Formula & Symmetry & Case & Theory & Remark & (0/-) charge transition level above the VBM [eV] \\
\hline
Sr2GaAlSe5 & Cmc21 & Mg on Al's site & ML-r²SCAN+rVV10 with HSE06 band edges & further charges may be stable & 0.38 \\
Tl2HfSe3 & P21/m & N on Se's site & ML-HSE06 & further charges may be stable & 0.00 \\
BeS & F-43m & S on Be's site & ML-HSE06 & further charges may be stable & 2.64 \\
Ba1 Cu2 Ge1 Se4 & #152 & Gd dopant on a Ba site & ML-HSE06 & further charges may be stable; 4f levels left out & 1.62 \\
copper telluride Cu$_2$Te & #96 & Cu vacancy & ML-HSE06 & further charges may be stable & 0.02 \\
Bi2 O9 Si3 & #176 & Bi-on-Si antisite defect & ML-r²SCAN with HSE06 band edges & further charges may be stable & 1.90 \\
aluminum gallium tungsten nitride Al$_2$GaWN$_5$ & #11 & Al vacancy & ML-HSE06 & further charges may be stable & 1.21 \\
Mg5 S1 Se4 & #71 & Li dopant on a Mg site & ML-DD-RSH-CAM & further charges may be stable & 0.11 \\
copper zinc indium sulfide CuZn$_3$InS$_5$ & #1 & Al dopant on a Zn site & ML-r²SCAN with HSE06 band edges & further charges may be stable & 2.27 \\
barium samarium telluride BaSm$_2$Te$_4$ & #62 & Sb dopant on a Te site & ML-DD-RSH-CAM & further charges may be stable; 4f levels left out & 0.52 \\
Cl1 Li10 N3 & #187 & Se dopant on a Cl site & ML-r²SCAN with HSE06 band edges & further charges may be stable & 0.72 \\
zinc cobalt selenide Zn$_3$CoSe$_4$ & #115 & Zn vacancy & ML-HSE06 & further charges may be stable & 0.56 \\
O2 Si1 & #154 & B dopant on a Si site & ML-r²SCAN & further charges may be stable & 2.61 \\
As3 Ge1 Na1 Si2 & #62 & interstitial Ge & ML-r²SCAN with HSE06 band edges & further charges may be stable & 1.32 \\
Ba1 F1 O2 Sb1 & #63 & F vacancy & ML-HSE06 & further charges may be stable & 3.78 \\
zinc tin fluoride ZnSnF$_6$ & #148 & Al dopant on a Sn site & ML-r²SCAN with HSE06 band edges & further charges may be stable & 2.60 \\
rubidium samarium selenide RbSmSe$_2$ & #1 & Mg dopant on a Sm site & ML-HSE06 & further charges may be stable; 4f levels left out & 0.51 \\
Ag1 Br1 Hg1 Se1 & #51 & Ag vacancy & ML-HSE06 & further charges may be stable & 0.22 \\
gadolinium vanadium oxide GdV$_3$O$_9$ & #11 & O vacancy & ML-r²SCAN with HSE06 band edges & further charges may be stable & 3.63 \\
α-SrAl$_2$O$_4$ & - & Li dopant on a Sr site & ML-r²SCAN with HSE06 band edges & further charges may be stable & 1.62 \\
Li3NbO4 & I-43m & N on O's site & ML-r²SCAN with HSE06 band edges & further charges may be stable & 2.00 \\
barium calcium telluride BaCaTe$_4$ & #125 & N dopant on a Te site & ML-r²SCAN+rVV10 with HSE06 band edges & further charges may be stable & 0.01 \\
titanium nitride Ti$_3$N$_4$ & #176 & Ti-on-N antisite defect & ML-r²SCAN with HSE06 band edges & further charges may be stable & 2.19 \\
CdInPSe & R3m & Zn on In's site & ML-HSE06 & further charges may be stable & 0.04 \\
copper selenide Cu$_2$Se & #96 & N dopant on a Se site & ML-r²SCAN with HSE06 band edges & further charges may be stable & 0.06 \\
Li2PtH6 & Fm-3m & interstitial Pt & ML-r²SCAN with HSE06 band edges & further charges may be stable & 3.70 \\
P & #64 & substitutional Ge & ML-r²SCAN+rVV10 with HSE06 band edges & further charges may be stable & 0.02 \\
BaAg2ZnV2O8 & P-3 & O vacancy & ML-HSE06 & further charges may be stable & 3.28 \\
Ag2 Cd1 Si1 Te4 & #121 & Pt dopant on a Si site & ML-HSE06 & further charges may be stable & 0.59 \\
Al3 Ge2 O14 Sb1 Sr3 & #150 & N dopant on an O site & ML-HSE06 & further charges may be stable & 2.65 \\
CaB4S7 & Pmn21 & Li on Ca's site & ML-r²SCAN with HSE06 band edges & further charges may be stable & 0.54 \\
barium titanium arsenide Ba$_3$TiAs$_4$ & #62 & As vacancy & ML-HSE06 & further charges may be stable & 1.24 \\